Estimates from a network trained on simulations:

Compound  Space group  Case  Functional  Remark  Result
crystalline RuW on amorphous HfO2  -  -  ML-r2SCAN  a learned potential made the glass; this method failed a lab check  Φm,eff 4.22 eV
RbNaLiAs  P2₁/m  -  ML-r2SCAN  -  E_form -0.59 eV atom⁻¹
ZnSiO3  R3c  -  ML-r2SCAN  -  bulk modulus B 255 GPa
In0.875Al0.125As0.1875P0.8125/AlAs0.5P0.5 on GaAs(001)  -  -  ML-HSE06 with spin–orbit coupling  this method failed a lab check  valence band step from AlAs₀.₅P₀.₅ to In₀.₈₇₅Al₀.₁₂₅As₀.₁₈₇₅P₀.₈₁₂₅ 0.44 eV
La6Al3Ni2B4W3  P-62m  -  ML-r2SCAN  -  plasma energy 2.23 eV
HfNiAl₂  Cmcm  -  ML-r2SCAN  -  r2SCAN plasma frequency 3.79 eV
C₁₁H₁₂ClO₄P  Imm2  -  ML-r2SCAN+rVV10  -  electron band mass 5.4 m_0
VSi2 on diamond(001)  -  -  ML-r2SCAN with HSE06 band edges  this method failed a lab check  n-type SBH 4.13 eV
M-type holmium tantalate  -  tungsten substitutional on tantalum (W_{Ta})  ML-HSE06  further charges may be stable; 4f levels left out  (1+/0) donor level above the valence band 3.79 eV
LiHf₂W₃Sb₆  P6₃/mcm  (101̄3) facet  ML-r2SCAN  -  E_surf 0.81 J/m^2
amorphous Zr45Sr39La16 oxynitride with 50% N  -  -  ML-r2SCAN+rVV10  a learned potential made the glass  elastic modulus 78 GPa
Ta(110) on MoB(110) (α-MoB structure)  -  -  ML-r2SCAN+rVV10  this method failed a lab check  interfacial work of separation 4.86 J/m^2